GdMnSi (space group Pnma)
functional: ML-DFT-r2SCAN
opaque-surface solar absorptance α_sol: 51.7 %

La2Zr17Ga3Ru4 (space group P63/mcm)
functional: ML-DFT-r2SCAN
opaque-surface solar absorptance α_sol: 39.0 %

MoHf3Ir4 (space group R-3m)
functional: ML-DFT-r2SCAN
opaque-surface solar absorptance α_sol: 43.1 %

LaNi4P12 (space group Im-3)
functional: ML-DFT-r2SCAN
opaque-surface solar absorptance α_sol: 45.2 %

Y2Te5Cu (space group I422)
functional: ML-DFT-r2SCAN
opaque-surface solar absorptance α_sol: 51.3 %

Sr2PtRh (space group R3m)
functional: ML-r2SCAN+rVV10
opaque-surface solar absorptance α_sol: 54.8 %

Sc3S4 (space group I4/mmm)
functional: ML-DFT-r2SCAN
opaque-surface solar absorptance α_sol: 65.9 %

FeGaB (space group I41/amd)
functional: ML-DFT-r2SCAN
opaque-surface solar absorptance α_sol: 49.0 %

Hf6Ni16Sn7 (space group Fm-3m)
functional: ML-DFT-r2SCAN
opaque-surface solar absorptance α_sol: 42.9 %

Ca8PtAg2N (space group Cmmm)
functional: ML-DFT-r2SCAN
opaque-surface solar absorptance α_sol: 42.8 %

ScTi2NiCu2Ga3 (space group Amm2)
functional: ML-DFT-r2SCAN
opaque-surface solar absorptance α_sol: 44.6 %

Ta6V12Pd5W10 (space group Amm2)
functional: ML-DFT-r2SCAN
opaque-surface solar absorptance α_sol: 35.9 %